# A fitted model's guesses for possibly hypothetical materials (not simulated directly)

We ran ML-r2SCAN+rVV10 and r2SCAN on rhombohedral NpSc7Cl12 (space group R3m, no. 160) and found that its highest shear-mode piezoelectric charge coefficient is 6 pC/N.
When Cs2SnPb (space group Cmcm) is calculated with ML-r2SCAN+SOC, the coefficient α of the SOC-induced valence-band spin splitting is 0.000 eV Å.
When HgIn2Te2Se2 (space group P1) is calculated with ML-r2SCAN+rVV10, the ZPE is 21 meV per atom.
When hexagonal Cu3Ta7N19 (space group P63, no. 173) is calculated with ML-r2SCAN+U, the magnetic moment per atom is 0.01 Bohr magnetons per atom.